Task: estimate the ML-r2SCAN+rVV10 result for YAsO3 (R-3).
Answer: hole mass (along c) 4.2 m_e

Task: estimate the ML-r2SCAN+rVV10 result for Zn(BF4)2 (#12).
Answer: hole mass (along c) 5.5 m_e

Q: What does ML-r2SCAN meta-GGA give for CaV2BiSbO8 (#57)?
A: The hole mass (along c) is 10.2 m_e.

Task: estimate the ML-r2SCAN meta-GGA result for Ba2MgO2Cl2 (#139).
Answer: hole mass (along c) 7.1 m_e

Task: estimate the ML-r2SCAN meta-GGA result for InGe2NbO8 (#119).
Answer: hole mass (along c) 5.1 m_e

Q: What does ML-r2SCAN meta-GGA give for Cs2Y2Ti7Pb3O24 (#2)?
A: The hole mass (along c) is 11.2 m_e.

Task: estimate the ML-r2SCAN meta-GGA result for RbK2LuTa2O8 (#164).
Answer: hole mass (along c) 4.0 m_e

Q: What does ML-r2SCAN+rVV10 give for Rb4Sb2S5 (#8)?
A: The hole mass (along c) is 2.73 m_e.